These calculated values have been blurred a little, so none is exact

We ran approximate DFT-HSE06 on Ge on Si's site next to S on Si's site in diamond cubic Si (space group Fd-3m) and found that its Eb (energy released on pairing) for neutral pair from neutral constituents is 0.1 eV. When Ti on Hf's site next to interstitial O in monoclinic HfO2 (space group P21/c) is calculated with approximate DFT-HSE06, the ε(0/2-) − Ev is 2.15 eV. When the C_N–Hf_Al center in wurtzite aluminum nitride (space group P6_3mc, no. 186) is calculated with approximate DFT-HSE06, the Eb (energy released on pairing) for C_N^{+} + Hf_Al^{+} + h⁺ → (C_N-Hf_Al)^{3+} is -0.26 eV.